Surrogate-model predictions for materials that may not exist

Sr₃In₂P₄ [Pnnm], substitutional Ho impurity at the Sr site | ML-r2SCAN+rVV10 with HSE06 band edges (remark: further charges may be stable; 4f levels left out) | transition level above valence band (+1/0): 1.33 eV